Nd5Tl3 intermetallic (space group I4/mcm, No. 140) by ML-DFT-r2SCAN => modulus of rigidity (G) 22.4 GPa
YZn12 contact on AlSb(001) by ML-DFT-r2SCAN => interfacial energy σ 0.69 J/m²